Neural-network predictions for known or invented materials:

formula & theory & remark & electron Schottky barrier [eV] \\
\hline
1L SnS$_2$ in contact with Pd(110) & ML-r2SCAN+rVV10 with HSE06 band edges & this method failed a lab check & 0.39 \\
monolayer HfS2 on Rh(111) & ML-r2SCAN+rVV10 with HSE06 band edges & this method failed a lab check & 0.55 \\
monolayer SnS2 on Ni(111) & ML-r2SCAN+rVV10 with HSE06 band edges & this method failed a lab check & 0.33 \\
1L SnS in contact with RhTe$_2$ & ML-r2SCAN+rVV10 with HSE06 band edges & this method failed a lab check & 1.53 \\
monolayer MoTe2 on Ta(100) & ML-r2SCAN+rVV10 with HSE06 band edges & this method failed a lab check & 0.67 \\
1L antimonene in contact with ZrN(100) & ML-r2SCAN+rVV10 with HSE06 band edges & this method failed a lab check & 0.52 \\
monolayer BiOBr on 1T-TaSe2 & ML-r2SCAN+rVV10 with HSE06 band edges & this method failed a lab check & 0.17 \\
monolayer MoSi2N4 on TaC(100) & ML-r2SCAN+rVV10 with HSE06 band edges & this method failed a lab check & 0.01 \\
1L phosphorene in contact with Zn(0001) & ML-r2SCAN+rVV10 with HSE06 band edges & this method failed a lab check & 0.35 \\
monolayer GaTe on Ca2N & ML-r2SCAN+rVV10 with HSE06 band edges & this method failed a lab check & 0.48 \\
1L GaS in contact with Fe(110) & ML-r2SCAN+rVV10 with HSE06 band edges & this method failed a lab check & 0.74 \\
1L HfS$_2$ in contact with Ru(10-11) & ML-r2SCAN+rVV10 with HSE06 band edges & this method failed a lab check & 0.49 \\
1L TiS$_3$ in contact with Cu(110) & ML-r2SCAN+rVV10 with HSE06 band edges & this method failed a lab check & 0.20 \\
monolayer MoTe2 on NbN(100) & ML-r2SCAN+rVV10 with HSE06 band edges & this method failed a lab check & 0.32 \\
1L PtTe$_2$ in contact with As(01-12) & ML-r2SCAN+rVV10 with HSE06 band edges & this method failed a lab check & 0.56 \\
monolayer PtSe2 on Sn(101) & ML-r2SCAN+rVV10 with HSE06 band edges & this method failed a lab check & 0.73 \\
1L Bi$_2$Te$_3$ in contact with graphite & ML-r2SCAN+rVV10 with HSE06 band edges & this method failed a lab check & -0.40 \\
1L arsenene in contact with Mo(110) & ML-r2SCAN+rVV10 with HSE06 band edges & this method failed a lab check & 0.83 \\
monolayer GaSe on W(110) & ML-r2SCAN+rVV10 with HSE06 band edges & this method failed a lab check & 1.14 \\
1L GaSe in contact with Ag(110) & ML-r2SCAN+rVV10 with HSE06 band edges & this method failed a lab check & 0.53 \\
1L SnS in contact with ZrSiS & ML-r2SCAN+rVV10 with HSE06 band edges & this method failed a lab check & 1.63 \\
1L ZrSe$_2$ in contact with PtTe & ML-r2SCAN+rVV10 with HSE06 band edges & this method failed a lab check & 0.24 \\
1L GaSe in contact with Au(111) & ML-r2SCAN+rVV10 with HSE06 band edges & this method failed a lab check & 1.03 \\
1L PdS$_2$ in contact with VN(100) & ML-r2SCAN+rVV10 with HSE06 band edges & this method failed a lab check & 0.43 \\